NiTa/a-HfSiO4 gate stack, with 7 interfacial O atoms per nm² by ML-r²SCAN (remark: a learned potential made the glass; this method failed a lab check) → effective work function 4.73 eV
Ba3Re/a-HfO2 gate stack, with 2 interfacial O atoms per nm² by ML-r²SCAN (remark: a learned potential made the glass; this method failed a lab check) → effective work function 3.23 eV
Ba3Pt/a-HfO2 gate stack by ML-r²SCAN (remark: a learned potential made the glass; this method failed a lab check) → effective work function 3.24 eV
IrV/a-SiO2 gate stack by ML-r²SCAN (remark: a learned potential made the glass; this method failed a lab check) → effective work function 4.29 eV
Al3Ta/a-ZrO2 gate stack by ML-r²SCAN (remark: a learned potential made the glass; this method failed a lab check) → effective work function 3.67 eV
Tc3Ag/a-Al2O3 gate stack, with 2 interfacial O atoms per nm² by ML-r²SCAN (remark: a learned potential made the glass; this method failed a lab check) → effective work function 4.49 eV
Zn3La/a-SiO2 gate stack by ML-r²SCAN (remark: a learned potential made the glass; this method failed a lab check) → effective work function 3.31 eV
ZnAu3/a-HfSiO4 gate stack by ML-r²SCAN (remark: a learned potential made the glass; this method failed a lab check) → effective work function 4.63 eV
crystalline OsN on amorphous ZrO2 by ML-r²SCAN (remark: a learned potential made the glass; this method failed a lab check) → effective work function 4.43 eV
Lu3Ru/a-SiO2 gate stack by ML-r²SCAN (remark: a learned potential made the glass; this method failed a lab check) → effective work function 3.25 eV
Rh3Ag/a-ZrO2 gate stack by ML-r²SCAN (remark: a learned potential made the glass; this method failed a lab check) → effective work function 4.44 eV
crystalline W3TaN4 on amorphous Al2O3 with 4.5 O/nm² between them by ML-r²SCAN (remark: a learned potential made the glass; this method failed a lab check) → effective work function 5.00 eV
V3La/a-SiO2 gate stack by ML-r²SCAN (remark: a learned potential made the glass; this method failed a lab check) → effective work function 3.11 eV
crystalline RuY/a-Al2O3 gate stack by ML-r²SCAN (remark: a learned potential made the glass; this method failed a lab check) → effective work function 3.37 eV
crystalline Mo3ZrN4/a-Al2O3 gate stack by ML-r²SCAN (remark: a learned potential made the glass; this method failed a lab check) → effective work function 3.43 eV
WTi/a-Al2O3 gate stack by ML-r²SCAN (remark: a learned potential made the glass; this method failed a lab check) → effective work function 3.75 eV
Co3In on amorphous HfO2 by ML-r²SCAN (remark: a learned potential made the glass; this method failed a lab check) → effective work function 4.05 eV
crystalline Nb3ZrC4 on amorphous Al2O3 with 2 O/nm² between them by ML-r²SCAN (remark: a learned potential made the glass; this method failed a lab check) → effective work function 3.95 eV
crystalline MoMgC2/a-Al2O3 gate stack by ML-r²SCAN (remark: a learned potential made the glass; this method failed a lab check) → effective work function 3.64 eV
largely disordered Ru3Pb/a-Al2O3 gate stack by ML-r²SCAN (remark: a learned potential made the glass; this method failed a lab check) → effective work function 4.47 eV
Bi3Tc on amorphous SiO2 by ML-r²SCAN (remark: a learned potential made the glass; this method failed a lab check) → effective work function 4.00 eV
Al3Ti on amorphous HfSiO4 by ML-r²SCAN (remark: a learned potential made the glass; this method failed a lab check) → effective work function 3.90 eV
AlLu on amorphous ZrO2 by ML-r²SCAN (remark: a learned potential made the glass; this method failed a lab check) → effective work function 3.61 eV
Ga3La/a-HfO2 gate stack by ML-r²SCAN (remark: a learned potential made the glass; this method failed a lab check) → effective work function 3.36 eV